Estimated by a model fitted to DFT

With ML-estimated HSE06, we obtain for chlorine at an oxygen site next to a missing silicon atom in orthorhombic Si2N2O (remark: shallow levels aren't counted) a transition level above valence band (-1/-2) of 3.42 eV.

Calculations on the nearest-neighbour pair of La on the Sc sublattice and one H atom in an interstitial position in bixbyite Sc2O3 with ML-HSE06 (remark: shallow levels aren't counted) yield a transition level below conduction band (+1/-1) of 2 eV.

With estimated HSE06, we obtain for the nearest-neighbour pair of Ni on the Ge sublattice and one Sc atom in place of a host Ge atom in quartz-type GeO2 a Fermi-level-dependent binding energy at the conduction band's bottom of -1.2 eV.

With estimated r2SCAN, we obtain for the Ni interstitial [0] in In2O3 [Ia-3] (bixbyite) a migration barrier of 1 eV.

With ML-estimated HSE06, we obtain for the 1NN complex of the Ti_Al substitutional defect with the H interstitial in theta-Al2O3 [C2/m] a fixed-charge binding energy (q = -1) of 0.61 eV.

Calculations on tungsten migration by the interstitial mechanism in Si [Fd-3m] (diamond-cubic, charge +1) with ML-HSE06 yield a rate-limiting migration barrier of 1.9 eV.

Calculations on a nearest-neighbor pair of a missing Sn atom and Li at a Sn site in litharge-type SnO with ML-estimated HSE06 yield a binding energy associated with Li_Sn(-1) + v_Sn(-2) → Li_Sn–v_Sn(-3) of -0.24 eV.

Calculations on Sn on Al's site next to Ta on Al's site in wurtzite AlN with ML-predicted HSE06 (remark: shallow levels aren't counted) yield a 0/-1 level relative to the VBM of 4.77 eV.